Q: What does ML-r²SCAN give for the SrScRhS4 (10-2) surface [P-1] (from the bulk band edges)?
A: The ionization potential (IP) is 5.02 eV.